ML estimates for possibly hypothetical materials (not first-principles results).

compound; method; remark; E_form [eV/atom]
a-Sr0.73Si0.27O1.27; ML-r2SCAN+rVV10; a learned potential made the glass; -3.19